Machine-learning estimates, not calculations

[ML-predicted DFT-r2SCAN] CaF2 in Fm-3m, migration of the Nb_Ca–Va_Ca pair, fluorite-type, q = +1: migration barrier = 2.69 eV
[ML-predicted DFT-HSE06] β-Ga2O3 in C2/m, Na on Ga's site next to Zn on Ga's site: E_bind (neutral defects, energy released on pairing) = 0.75 eV
[ML-predicted DFT-HSE06] monoclinic ZrO2 in P21/c, defect pair of B on the Zr site and Al on the Zr site (remark: shallow levels aren't counted): (0/2-) charge transition level below the CBM = 3.7 eV
[ML-estimated DFT-HSE06] h-BN in P63/mmc, defect pair of Zn on the B site and F on the N site (remark: shallow levels aren't counted): (0/1-) charge transition level above the VBM = 4.09 eV
[estimated DFT-HSE06] GaP, defect pair of Li at an interstitial site and C on the P site: E_bind (EF at the VBM, energy released on pairing) = 0.48 eV
[ML-predicted DFT-HSE06] tetragonal rutile SnO2, defect pair of In on the Sn site and Be on the Sn site: E_bind (Be_Sn[1+] + In_Sn[0] ⇌ (Be_Sn–In_Sn)[1+], energy released on pairing) = 1.21 eV
[estimated DFT-HSE06] β-Si3N4, defect pair of a Si-on-N antisite defect and In on the Si site: E_bind (neutral defects, energy released on pairing) = 3.98 eV
[ML-estimated DFT-HSE06] wurtzite AlN in P63mc, Mn on Al's site next to a vacancy of Al: E_bind (Mn_Al[1-] + Va_Al[1-] ⇌ (Mn_Al–Va_Al)[2-], energy released on pairing) = 0.63 eV
[ML-estimated DFT-HSE06] GaN, defect pair of a vacant N site and Ta on the Ga site (remark: shallow levels aren't counted): (2+/1+) charge transition level above the VBM = 1.68 eV
[surrogate DFT-HSE06] quartz (SiO2) in P3221, defect pair of Cu at an interstitial site and Ag on the Si site: E_bind (EF at the VBM, energy released on pairing) = 1.07 eV
[surrogate DFT-HSE06] GaAs, defect pair of Cr at an interstitial site and Sc on the Ga site: E_bind (EF at the VBM, energy released on pairing) = 0.24 eV
[ML-estimated DFT-HSE06] CuAu-I ordered InGaAs2 in P-4m2, Cd on Ga's site next to interstitial Cu, an ordered alloy: E_bind (EF at the CBM, energy released on pairing) = 0.44 eV
[ML-predicted DFT-HSE06] ZnTe, migration of the Sr_Zn–Va_Zn pair, q = -2: migration barrier = 1.76 eV
[ML-predicted DFT-HSE06] monoclinic HfO2 in P21/c, F on O's site next to Si on O's site (remark: shallow levels aren't counted): (5+/3+) charge transition level above the VBM = 2.45 eV
[ML-DFT-HSE06] corundum (Al2O3), defect pair of S on the O site and Ge on the Al site (remark: shallow levels aren't counted): (1-/3-) charge transition level above the VBM = 7.6 eV
[ML-estimated DFT-HSE06] ceria (CeO2), defect pair of Li at an interstitial site and Nb on the Ce site (remark: shallow levels aren't counted): (2+/1+) charge transition level above the VBM = 2.97 eV
[ML-DFT-r2SCAN] SiC in F-43m, migration of the In_C–Va_C pair, 3C, q = -2: migration barrier = 5.29 eV
[ML-predicted DFT-r2SCAN] InGaZnO4 in P2/m, Ca hopping between interstitial positions, ordered crystalline, q = +2: migration barrier = 1.16 eV
[ML-predicted DFT-HSE06] wurtzite BeO in P63mc, P on Be's site next to interstitial O: E_bind (P_Be[3+] + O_i[0] ⇌ (P_Be–O_i)[3+], energy released on pairing) = -0.2 eV
[ML-estimated DFT-r2SCAN] CdTe, N hopping between interstitial positions, q = -1: migration barrier = 1.04 eV
[surrogate DFT-HSE06] ordered Hf0.5Zr0.5O2 in Pc, defect pair of Ta on the Hf site and an O-on-Zr antisite defect, ordered alloy structure (remark: shallow levels aren't counted): (0/1-) charge transition level above the VBM = 3.05 eV
[surrogate DFT-HSE06] ZnSe, defect pair of O at an interstitial site and N on the Se site: E_bind (N_Se[1-] + O_i[0] ⇌ (N_Se–O_i)[1-], energy released on pairing) = 0.53 eV
[estimated DFT-r2SCAN] HfSiO4 in I41/amd, Fe hopping between interstitial positions, zircon-type, q = +2: migration barrier = 0.67 eV
[ML-estimated DFT-HSE06] quartz-type GeO2, defect pair of La on the Ge site and Be on the Ge site (remark: shallow levels aren't counted): (2+/1+) charge transition level above the VBM = 0.48 eV
[ML-DFT-HSE06] cubic diamond (C), defect pair of Be at an interstitial site and a substitutional O atom: E_bind (O_C[1+] + Be_i[1+] ⇌ (O_C–Be_i)[2+], energy released on pairing) = 0.72 eV
[ML-predicted DFT-HSE06] InP, defect pair of Ti on the In site and Si on the In site: E_bind (EF at the CBM, energy released on pairing) = -0.02 eV
[estimated DFT-HSE06] MgO, defect pair of Hf on the Mg site and Cl on the O site (remark: shallow levels aren't counted): (3+/2+) charge transition level above the VBM = 4.65 eV
[ML-DFT-HSE06] GaSb, migration of the Hf_Ga–Va_Ga pair, q = +1: migration barrier = 1.99 eV
[estimated DFT-HSE06] hexagonal La2O3 in P-3m1, defect pair of C on the La site and Be on the La site: E_bind (Be_La[1-] + C_La[3-] ⇌ (Be_La–C_La)[4-], energy released on pairing) = 0.39 eV
[estimated DFT-HSE06] Ge, defect pair of a substitutional Zn atom and a substitutional Sr atom: E_bind (EF at midgap, energy released on pairing) = 0.86 eV
[ML-estimated DFT-r2SCAN] NiSi2 in Fm-3m, Ge migration by the vacancy mechanism, fluorite-type, on Si's site, paired with a vacancy of Si: migration barrier = 1.59 eV
[surrogate DFT-r2SCAN] Cu, migration of the P_Cu–Va_Cu pair: migration barrier = 0.89 eV